Predictions of a model fitted to DFT.

compound, space group, system, theory, remark, result
SrGeF6, R-3, "(01-12) surface, from the bulk band edges", ML-HSE06, -, ionization energy 11.16 eV
Sr3LaAsSe3, "I-43m, No. 217", at 300 K, ML-r²SCAN+rVV10, -, κ_lat without phonon-isotope scattering 4.7 W/(m K)
KNb0.5Sb0.5O3/NaTaO3 on SrSn0.5Ti0.5O3(001), -, -, an ML model of a dielectric-dependent hybrid + SOC, this method failed a lab check, conduction band step from KNb0.5Sb0.5O3 to NaTaO3 -0.16 eV
Sb3Ru electrode on a-ZrO2, -, -, ML-r2SCAN, a learned potential made the glass; this method failed a lab check, effective work function of the metal on the dielectric 4.69 eV
In0.4375Al0.5625As0.5625Sb0.4375/GaSb heterostructure grown on GaSb(001), -, -, ML-HSE06 + SOC, this method failed a lab check, valence band step from GaSb to In0.4375Al0.5625As0.5625Sb0.4375 -0.52 eV
CaMgC2, "Cc, No. 9", "Mg and Ca on each other's sites, charge: 0", ML-r2SCAN, -, ΔE for site exchange of a nearby atom pair 1.37 eV
LaGaO3 (lanthanum gallate), "Pnma, No. 62", "substitutional Cl on the O site, in the growth that favours it most", ML-r²SCAN with HSE06 band edges, further charges may be stable, defect formation energy at mid-gap 2.71 eV
La, P63/mmc, dilute Ga solute, ML-r2SCAN, -, E_sol relative to the pure solute element -0.91 eV
PtZn3, "Pm-3m, No. 221", -, "ML-r²SCAN, quasi-harmonic to first order", -, mean linear thermal expansion coefficient at 300 K from r2SCAN 16.4 10⁻⁶/K
ZnIn2Se4(100)/AgInS2(110), -, -, ML-r²SCAN+rVV10 with HSE06 band edges, -, valence band step from AgInS2 to ZnIn2Se4 -0.24 eV
Ca6MgAg, "I4/mmm, No. 139", -, ML-r2SCAN, -, bulk elastic modulus 22.3 GPa
Ti2PtAuBN, P-3m1, (0001) surface, ML-r2SCAN, -, work function Φ 4.70 eV
a-Zr0.36Al0.3Hf0.26Ti0.08O1.85, -, -, ML-r²SCAN+rVV10, a learned potential made the glass, formation energy per atom -3.53 eV per atom
Al(111) on a corundum-structured In2O3(0001) substrate, -, -, ML-r²SCAN+rVV10 with HSE06 band edges, -, n-type barrier height -0.74 eV
Ge(IO3)2 (001) surface, "P2_1/c, No. 14", -, ML-r²SCAN+rVV10, -, ionization energy 6.67 eV
Bi4VTe7 (0001) surface, "P-3m1, No. 164", -, ML-r2SCAN, -, ionization energy 4.92 eV
ZrPt6Ga, "P4/mmm, No. 123", -, ML-r2SCAN, -, bare plasma frequency ω_pl 3.38 eV
V3GaFe2O13, "Fddd, No. 70", -, ML-r²SCAN+U, -, effective mass (holes) 4.9 mₑ
a-SmTaO4 in contact with 1L WS2, -, -, ML-r²SCAN with hybrid band edges, a learned potential made the glass; this method failed a lab check; 4f levels left out, "conduction band offset (CBO, SmTaO4 relative to WS2) 1.92 eV"
Sr3Cd2Sb4, C2/m, -, ML-r²SCAN+rVV10, -, shear modulus of elasticity 21.5 GPa
FeNi3Ge8Te12, "P1, No. 1", -, ML-r²SCAN+rVV10, -, formation energy -0.05 eV per atom
Ca2NiCu3Sn4, "P-4m2, No. 115", -, ML-r2SCAN, -, bare plasma frequency ω_pl 5.40 eV
Fm-3m TaC(100) on P-3m1 BaMg2P2(0001), -, -, ML-r²SCAN+rVV10 with HSE06 band edges, this method failed a lab check, n-type barrier height 0.36 eV
ZnGa2Te4(100) covered by Ti(10-10), -, -, ML-r²SCAN+rVV10, this method failed a lab check, W_sep 2.23 J/m²